Neural-network predictions for materials that may not exist (not first-principles results).

| crystal | theory | remark | electron injection barrier [eV] |
|---|---|---|---|
| PdAs2 on 4H-SiC(000-1) | ML-r2SCAN with HSE06 band edges | this method failed a lab check | 1.48 |